Predictions of a model fitted to DFT for possibly hypothetical materials:

According to ML-r²SCAN+rVV10, SiF4 (P21/c) has a Debye temperature θ<sub>D</sub> of 251 K.
According to ML-r2SCAN, hexagonal Cu<sub>6</sub>NiSn (No. 187) has an imaginary part of the interband dielectric function at 0.75 eV of 64.
At the ML-r²SCAN+rVV10 level, orthorhombic La<sub>4</sub>SbTe<sub>2</sub>S (No. 63) shows an imaginary part of the relative permittivity at 633 nm of 4.
At the ML-r2SCAN level, hexagonal Mn<sub>5</sub>P<sub>3</sub>N (No. 193) shows a stiffness coefficient c<sub>33</sub> of 229 GPa.
At the ML-r2SCAN level, cubic CaRhIrSi (No. 216) shows an imaginary part of the interband dielectric function at 0.5 eV of 38.
At the ML-r2SCAN level, rhombohedral La<sub>4</sub>Fe<sub>2</sub>Zn (No. 166) shows a reflectance at 550 nm of 58 %.
According to ML-r2SCAN, tetragonal Ta<sub>6</sub>Nb<sub>3</sub>Sb<sub>2</sub>Te<sub>2</sub>S (No. 123) has an E<sub>coh</sub> with spin-orbit coupling of 5.9 eV per atom.
At the ML-PBEsol level, tetragonal VPt<sub>6</sub>Sn (No. 123) shows an E of 219 GPa.
According to ML-r2SCAN, orthorhombic LaTiAu<sub>2</sub>Be<sub>2</sub> (No. 65) has a formation energy with SOC of -0.5 eV per atom.
At the ML-r2SCAN level, Nd(WO4)Cl (P21/c) shows a vibrational contribution to the free energy at 100 K of 59 meV atom⁻¹.
At the ML-r2SCAN level, tetragonal NdPmF<sub>6</sub> (No. 97) (calculated at 300 K) shows a median lifetime of heat-carrying phonons of 7 ps.
At the ML-r²SCAN+U level, NaNb2O5 (Cmc21) shows a v<sub>l</sub> of 6.6 km s⁻¹.
At the ML-r2SCAN level, orthorhombic Sr<sub>2</sub>PdB<sub>10</sub> (No. 55) shows an imaginary part of the interband dielectric function at 3 eV of 9.
According to ML-r2SCAN, monoclinic Pt<sub>4</sub>InGa (No. 12) has an imaginary part of the interband dielectric function at 3 eV of 11.
At the ML-r2SCAN level, InCo4Ni8Sn2 (Pm) shows an imaginary part of the relative permittivity at 633 nm of 19.
At the ML-r²SCAN+rVV10 level, CaSnSe2 (R-3m) shows a crystallographic density D<sub>x</sub> of 4.9 g/cc.